Output of a DFT surrogate for materials that may not exist (not simulated directly).

When orthorhombic La₂RhAu₃ (Pmm2) is calculated with ML-r2SCAN, the plasma frequency is 3.75 eV. We ran ML-r2SCAN on tetragonal Sc₄Ti₃Al₁₆ (P4/mmm) and found that its plasma frequency is 3.32 eV. When tetragonal Sr₂BaAg₃ (P4/mmm) is calculated with ML-r2SCAN, the plasma frequency is 4.59 eV. When hexagonal Hf₄BiSbP₂ (P-6m2) is calculated with ML-r2SCAN, the plasma frequency is 2.44 eV. When La2Pt4CuAs3 (P-4m2) is calculated with ML-r2SCAN, the plasma frequency is 3.51 eV. We ran ML-r2SCAN on Y6RhS8 (Fm-3m) and found that its plasma frequency is 2.30 eV. We ran ML-r2SCAN on triclinic BaYSi₂ (P1) and found that its plasma frequency is 1.43 eV. When Nb6Ag3Sn5Pd6S13 (P-3m1) is calculated with ML-r2SCAN, the plasma frequency is 2.28 eV. We ran ML-r2SCAN on rhombohedral Pt₇Bi₂Ge₂ (R3) and found that its plasma frequency is 3.06 eV. When orthorhombic Pd₅Pt₂Ga (Immm) is calculated with ML-r2SCAN, the plasma frequency is 4.61 eV. When orthorhombic ZrFeZn (Imma) is calculated with ML-r2SCAN, the plasma frequency is 3.70 eV. When monoclinic Sc₈PdCu₂ (C2/m) is calculated with ML-r2SCAN, the plasma frequency is 1.56 eV. We ran ML-r2SCAN on orthorhombic Cu₂Au₄Ge (Cmmm) and found that its plasma frequency is 6.09 eV. When Ta3Ga3Co3Pd2S16 (P63/mmc) is calculated with ML-r2SCAN+rVV10, the plasma frequency is 1.03 eV. When Pd2Pt2Cu3 (C2/m) is calculated with ML-r2SCAN, the plasma frequency is 4.32 eV. We ran ML-r2SCAN+rVV10 on trigonal La₂Pt (P-3m1) and found that its plasma frequency is 3.57 eV. When tetragonal Li₁₅Au (I4/mcm) is calculated with ML-r2SCAN+rVV10, the plasma frequency is 5.22 eV. We ran ML-r2SCAN on hexagonal LaNi₃Au₂ (P6/mmm) and found that its plasma frequency is 3.66 eV. When La2Y5Sc2 (P-1) is calculated with ML-r2SCAN, the plasma frequency is 1.67 eV. We ran ML-r2SCAN+rVV10 on tetragonal Zr₅Sn₄ (I4/m) and found that its plasma frequency is 2.58 eV. When tetragonal TiRuZnGa (I-4m2) is calculated with ML-r2SCAN, the plasma frequency is 2.41 eV. We ran ML-r2SCAN on orthorhombic Pr₅N₄F (Immm) and found that its plasma frequency is 4.11 eV. We ran ML-r2SCAN on orthorhombic Mg₃Ir (Pmmn) and found that its plasma frequency is 4.92 eV. When Y3NiRh2 (P-3m1) is calculated with ML-r2SCAN, the plasma frequency is 4.81 eV.